{"compound": "amorphous Sn46La35In19 oxide", "method": "ML-r2SCAN+rVV10", "remark": "a learned potential made the glass", "Young's modulus of elasticity [GPa]": 101}
{"compound": "PbO–Al2O3–Nb2O5 glass (76.5 mol% PbO, 16 mol% Al2O3, 7.4 mol% Nb2O5)", "method": "ML-r2SCAN+rVV10", "remark": "a learned potential made the glass", "Young's modulus of elasticity [GPa]": 41.4}
{"compound": "Si0.8Al0.2O1.71N0.13 glass", "method": "ML-r2SCAN+rVV10", "remark": "a learned potential made the glass", "Young's modulus of elasticity [GPa]": 85}
{"compound": "amorphous Al0.59Si0.41O0.682N0.682", "method": "ML-r2SCAN+rVV10", "remark": "a learned potential made the glass", "Young's modulus of elasticity [GPa]": 188}
{"compound": "amorphous Ta73Bi18Al5Ge4 oxide", "method": "ML-r2SCAN+rVV10", "remark": "a learned potential made the glass", "Young's modulus of elasticity [GPa]": 82}
{"compound": "amorphous Zr55W26Hf19 oxide", "method": "ML-r2SCAN+rVV10", "remark": "a learned potential made the glass", "Young's modulus of elasticity [GPa]": 99}
{"compound": "C36B34Al30 glass (2.035 g/cc)", "method": "ML-r2SCAN+rVV10", "remark": "a learned potential made the glass", "Young's modulus of elasticity [GPa]": 166}
{"compound": "non-crystalline Co62Hf24B14", "method": "ML-r2SCAN meta-GGA", "remark": "a learned potential made the glass; the modulus is about 15% above a fully relaxed glass's", "Young's modulus of elasticity [GPa]": 153}
{"compound": "ZrO2-TiO2 glass (molar ratio 96:4)", "method": "ML-r2SCAN+rVV10", "remark": "a learned potential made the glass", "Young's modulus of elasticity [GPa]": 140}
{"compound": "SiO2–La2O3–WO3 glass (68.3 mol% SiO2, 19.8 mol% La2O3, 12 mol% WO3)", "method": "ML-r2SCAN+rVV10", "remark": "a learned potential made the glass", "Young's modulus of elasticity [GPa]": 64}
{"compound": "Se62Sb24Y14 glass", "method": "ML-r2SCAN+rVV10", "remark": "a learned potential made the glass", "Young's modulus of elasticity [GPa]": 26.7}
{"compound": "non-crystalline Fe55Co28P11B6", "method": "ML-r2SCAN meta-GGA", "remark": "a learned potential made the glass; the modulus is about 15% above a fully relaxed glass's", "Young's modulus of elasticity [GPa]": 154}
{"compound": "non-crystalline Nb55Ni45", "method": "ML-r2SCAN meta-GGA", "remark": "a learned potential made the glass; the modulus is about 15% above a fully relaxed glass's", "Young's modulus of elasticity [GPa]": 126}
{"compound": "Ga49Sb45Nb6 glass", "method": "ML-r2SCAN+rVV10", "remark": "a learned potential made the glass", "Young's modulus of elasticity [GPa]": 55}
{"compound": "Si0.7Zr0.21Y0.09O0.58N0.91 glass", "method": "ML-r2SCAN+rVV10", "remark": "a learned potential made the glass", "Young's modulus of elasticity [GPa]": 157}
{"compound": "non-crystalline Co68Al17P15", "method": "ML-r2SCAN meta-GGA", "remark": "a learned potential made the glass; the modulus is about 15% above a fully relaxed glass's", "Young's modulus of elasticity [GPa]": 165}
{"compound": "Ta2O5–Y2O3–Ga2O3–SiO2 glass (52.3 mol% Ta2O5, 20.6 mol% Y2O3, 14 mol% Ga2O3, 13.1 mol% SiO2)", "method": "ML-r2SCAN+rVV10", "remark": "a learned potential made the glass", "Young's modulus of elasticity [GPa]": 95}
{"compound": "Al2O3–TiO2–HfO2 glass (60 mol% Al2O3, 24 mol% TiO2, 16 mol% HfO2)", "method": "ML-r2SCAN+rVV10", "remark": "a learned potential made the glass", "Young's modulus of elasticity [GPa]": 157}
{"compound": "HfO2–TiO2–ZrO2–Ta2O5 glass (47.6 mol% HfO2, 29.6 mol% TiO2, 16.9 mol% ZrO2, 5.8 mol% Ta2O5)", "method": "ML-r2SCAN+rVV10", "remark": "a learned potential made the glass", "Young's modulus of elasticity [GPa]": 133}
{"compound": "Si0.65Al0.35O0.89N0.62 glass", "method": "ML-r2SCAN+rVV10", "remark": "a learned potential made the glass", "Young's modulus of elasticity [GPa]": 161}
{"compound": "SnO2–In2O3–MgO glass (80.9 mol% SnO2, 12.4 mol% In2O3, 6.7 mol% MgO)", "method": "ML-r2SCAN+rVV10", "remark": "a learned potential made the glass", "Young's modulus of elasticity [GPa]": 125}
{"compound": "SiO2–Y2O3–SnO2 glass (52.6 mol% SiO2, 17 mol% Y2O3, 30.4 mol% SnO2)", "method": "ML-r2SCAN+rVV10", "remark": "a learned potential made the glass", "Young's modulus of elasticity [GPa]": 92}
{"compound": "Te67Si24Ge9 glass", "method": "ML-r2SCAN+rVV10", "remark": "a learned potential made the glass", "Young's modulus of elasticity [GPa]": 17.5}
{"compound": "Te65As19Ge16 glass", "method": "ML-r2SCAN+rVV10", "remark": "a learned potential made the glass", "Young's modulus of elasticity [GPa]": 19.9}